HfO$_{2}$-TiO$_{2}$-B$_{2}$O$_{3}$ glass (molar ratio 57.9:32.8:9.3)
functional: ML-r²SCAN+rVV10
remark: a learned potential made the glass
⟨CN_cation⟩: 5.7

Si$_{0.79}$Ba$_{0.21}$O$_{0.86}$N$_{0.62}$ glass
functional: ML-r²SCAN+rVV10
remark: a learned potential made the glass
⟨CN_cation⟩: 4.7

SiO$_{2}$-TiO$_{2}$-Ta$_{2}$O$_{5}$-La$_{2}$O$_{3}$ glass (molar ratio 40.5:32.9:13.9:12.7)
functional: ML-r²SCAN+rVV10
remark: a learned potential made the glass
⟨CN_cation⟩: 5.4

amorphous Hf40K36B24 oxide
functional: ML-r²SCAN+rVV10
remark: a learned potential made the glass
⟨CN_cation⟩: 5.5

La$_{2}$O$_{3}$-MgO glass (molar ratio 58.7:41.3)
functional: ML-r²SCAN+rVV10
remark: a learned potential made the glass
⟨CN_cation⟩: 5.9

ZrO$_{2}$-Al$_{2}$O$_{3}$ glass (molar ratio 83.7:16.3)
functional: ML-r²SCAN+rVV10
remark: a learned potential made the glass
⟨CN_cation⟩: 6.0

amorphous Fe60Zr40 oxynitride with 47% N
functional: ML-r²SCAN+rVV10
remark: a learned potential made the glass
⟨CN_cation⟩: 5.2

In$_{2}$O$_{3}$-SiO$_{2}$-Ga$_{2}$O$_{3}$ glass (molar ratio 64.1:29.1:6.8)
functional: ML-r²SCAN+rVV10
remark: a learned potential made the glass
⟨CN_cation⟩: 5.3

La$_{2}$O$_{3}$-HfO$_{2}$-PbO glass (molar ratio 35.1:39.2:25.7)
functional: ML-r²SCAN+rVV10
remark: a learned potential made the glass
⟨CN_cation⟩: 5.9

GeO$_{2}$/Nb$_{2}$O$_{5}$-doped SiO$_{2}$ glass (10.5 mol% GeO$_{2}$ and 5.3 mol% Nb$_{2}$O$_{5}$)
functional: ML-r²SCAN+rVV10
remark: a learned potential made the glass
⟨CN_cation⟩: 4.1

B$_{2}$O$_{3}$-Al$_{2}$O$_{3}$-BaO glass (molar ratio 43.1:29.3:27.6)
functional: ML-r²SCAN+rVV10
remark: a learned potential made the glass
⟨CN_cation⟩: 4.3

Si$_{0.69}$Zr$_{0.22}$B$_{0.09}$O$_{0.86}$N$_{0.73}$ glass
functional: ML-r²SCAN+rVV10
remark: a learned potential made the glass
⟨CN_cation⟩: 4.3